triclinic Sc₃In₂Ge₃N₇ (P1), vanadium atom occupying a Sc lattice site, under the most favorable growth conditions for the defect; ML-r2SCAN with HSE06 band edges (remark: further charges may be stable); formation energy (charge +2, Fermi level at VBM): -0.02 eV
tetragonal Zr₃PdZn₂ (P4/mmm); ML-DFT (r2SCAN); reflectivity for light of wavelength 633 nm: 58.6 %
Sr2CdAg3Cl9 (Pnma); ML-DFT (r2SCAN); V/N: 25.2 A^3/atom
monoclinic K₂GaF₅ (C2/m); ML-hybrid DFT (HSE06); estimated min. direct gap: 8.35 eV
orthorhombic ZrCo₅B₂ (Immm); ML-DFT (r2SCAN); current spin polarization: 41 %
Fm-3m LaS(100) on Fd-3m Ge(100); ML-r2SCAN+rVV10; interface dipole Δ: -2.71 eV
CeBa(AsO4)2 (I-4m2); ML-DFT (r2SCAN); r2SCAN band gap without spin-orbit coupling: 1.91 eV
hexagonal Hf₂Ni₄Bi₅ (P6₃/mmc); ML-DFT (r2SCAN); elastic modulus: 69 GPa
tetragonal BaCu₂SC (P4/nmm); ML-DFT (r2SCAN); SOC-corrected formation energy: -0.48 eV/atom
YMn6In6 (P6/mmm); ML-DFT (r2SCAN); speed of sound (transverse waves): 2.50 km s⁻¹
tetragonal Zr₄Cr₄Si₇ (I4/mmm); ML-DFT (r2SCAN); mass density: 5.65 g/cm^3
LuInF6 (Pmn21); ML-r2SCAN+rVV10; first-order pressure coefficient of the electronic gap: 34 meV/GPa
Li12AcLaPt5 (P-3m1); ML-DFT (r2SCAN); reflectivity for light of wavelength 633 nm: 61.0 %
monoclinic Sr₂Y₂Al₄Ir₄Ru (C2/m); ML-DFT (r2SCAN); lowest plasmon energy: 13.8 eV
tetragonal Sc₂RuSbC (P4/mmm); ML-DFT (r2SCAN); interband ε_2 at 2 eV: 14.5
tetragonal W₃P (I4̄2m); ML-DFT (r2SCAN); plasma frequency along the direction where it is lowest: 2.54 eV